Estimates, from a fitted model

Columns: ML-estimated electrical resistivity [μΩ cm]; ML-estimated coefficient of thermal conductivity [W/(m K)]
WSb is 68 16.5
cubic GdNi₃C (Pm3̄m) is 110 10.8
Ni7S8 is 90 14.0
FeAuC₂ is 90 16.3
Li₈Ba₂Ge₃ is 140 1.35
SrMg₄Fe is 73 10.2
Mo3Si7 is 26 27.4
TiAuMgN is 67 14.6
DySbCd is 74 7.2
Ag₀.₈Na₀.₂Sn₂As₂ is 150 5.7
Ce₂B₆PtC₃ is 67 15.0
LaCo₂Sn₂ is 44 19.4
CoS₆Ta₃ is 240 3.73
Ca4Pd2O is 24 24.7
ScInPd₂ is 33 25.0
TmTiNi₂Ir₂ is 71 12.3
Ta₀.₉₆Cr₀.₀₄C₀.₉₉₄ is 45 40.1
NdPtIn is 78 11.0
Mn₃Te₄ is 430 1.99
Sr3Cu4Sn13 is 40 19.4
YbNi2Bi is 68 12.9